Estimates, from a fitted model

ML-estimated linear thermal expansion coefficient [10⁻⁶/K]
Nd2Sn4O7 = 12
La0.05Lu0.95 = 10
SrRbGaF6 = 20
tetragonal TeSiO4 (I41/amd) = 10
cubic YBe13 (Fm-3c) = 9